All results below come from a machine-learned surrogate that estimates what the named method would give; none is a calculation or measurement. Some random noise has been added.

For an interface between ZrRh3 and Si(001) containing a single beryllium atom replacing Si (remark: an idealized interface), the surrogate DFT-r2SCAN dopant segregation energy (best interface site relative to the semiconductor interior, negative if the interface is preferred) is about -2.2 eV.
Here the relaxed work of adhesion for Ti5Si3(10-10) coated with Ag(111), with 8.6 atoms/nm² of hydrogen at the boundary (remark: this method has passed no lab check, and failed one on pairs that react) is given by surrogate r2SCAN+rVV10 as about 1.5 J/m².
The relaxed work of adhesion for the interface between Ta(110) and Sc2O3(110) containing 7.3 sulfur atoms per square nanometre (remark: not checked against measurements), according to surrogate DFT-r2SCAN, is 0.4 J/m².
This section concerns interstitial hydrogen added to a complex of one vacancy and three Bi on adjoining lattice sites in diamond-cubic Ge (remark: all defects neutral), whose interstitial trapping energy in surrogate DFT-HSE06 is 2.0 eV.
At the surrogate DFT-HSE06 level, the pairing energy (> 0 is attractive) for neutral defects for a Zn$_{\mathrm{Ge}}$-O$_{\mathrm{i}}$ pair in zinc-blende SiGe (alloy with ordered site occupancy) is about 1.0 eV.
For reference, the surrogate DFT-HSE06 binding energy (positive if they attract) (between neutral defects) for a Na–Bi defect pair ($\mathrm{Na_{i}}$–$\mathrm{Bi_{Ge}}$) in zinc-blende Si$_{0.5}$Ge$_{0.5}$ (an ordered alloy) is about 0.47 eV.
Modelling the Te(Ge)-O(i) associate in Ge with surrogate DFT-HSE06, one finds that the pair binding energy (neutral pair from neutral constituents, energy cost of separating the pair) is about 0.4 eV.
